Crystal & Theory & Interfacial energy [J/m²] \\
\hline
CaAg/InAlAs₂(110) & ML-DFT (r2SCAN) & -0.99 \\
LaC₂/AlGaN₂(0001) & ML-DFT (r2SCAN) & 0.65 \\
ErAu2 on 4H-SiC(0001) & ML-DFT (r2SCAN) & 1.80 \\
CuS/Si(110) & ML-DFT (r2SCAN) & 0.16 \\
YAu/AlSb(001) & ML-DFT (r2SCAN) & -0.02 \\
Au₃Cu/H-terminated diamond(100) & ML-DFT (r2SCAN) & 0.97 \\
TaGe₂/3C-SiC(100) & ML-DFT (r2SCAN) & 2.27 \\
ZrC/GaN(0001) & ML-DFT (r2SCAN) & 0.14 \\
TaIr/Ga₂AsSb(001) & ML-DFT (r2SCAN) & 1.12 \\
MoNi₄/Ge(100) & ML-DFT (r2SCAN) & 0.40 \\
Cu2As on O-terminated diamond(001) & ML-DFT (r2SCAN) & -1.23 \\
MoB/GaN(000-1) & ML-DFT (r2SCAN) & 2.13 \\
Ni2Ga3 on O-terminated diamond(001) & ML-DFT (r2SCAN) & -1.89 \\
V5Si3 on N-terminated diamond(001) & ML-DFT (r2SCAN) & 3.00 \\
VIr₃/AlN(10-10) & ML-DFT (r2SCAN) & 2.86 \\
Ta₂C/BAs(001) & ML-DFT (r2SCAN) & 1.55 \\